These calculated values have been blurred a little, so none is exact

[approximate hybrid DFT (HSE06)] m-ZrO2, zirconium-site calcium neighboring hydrogen in an interstitial position: (-1/-3) transition level below the conduction band = 0.47 eV
[approximate hybrid DFT (HSE06)] baddeleyite-type HfO2, oxygen-site nitrogen: (+4/+2) transition level below the conduction band = 4.63 eV